Calculated results with some random noise added

4H-silicon carbide [P63mc, no. 186], aluminum dopant on a silicon site adjacent to a vanadium dopant on a silicon site / approximate HSE06 hybrid DFT / binding energy (Al_Si⁻ + vanadium_Si⁺ → (Al_Si-vanadium_Si)⁰, > 0 is attractive) 0.51 eV
alpha-quartz silicon dioxide [P3221, no. 154], aluminum dopant on a silicon site adjacent to the copper interstitial / approximate HSE06 hybrid DFT / binding energy (Al_Si⁻ + Cu_i²⁺ → (Al_Si-Cu_i)⁺, > 0 is attractive) 3.11 eV
hexagonal gallium(III) nitride, boron dopant on a gallium site adjacent to a magnesium dopant on a gallium site / approximate HSE06 hybrid DFT / binding energy (neutral defects, > 0 is attractive) 0.9 eV
HfO2 [Pca21], C on O's site next to Mg on Hf's site / approximate HSE06 hybrid DFT / binding energy (C_O²⁻ + Mg_Hf²⁻ → (C_O-Mg_Hf)⁴⁻, > 0 is attractive) -1 eV
wurtzite zinc(II) oxide, copper dopant on a zinc site adjacent to a zinc monovacancy / approximate HSE06 hybrid DFT / binding energy (neutral defects, > 0 is attractive) 0.3 eV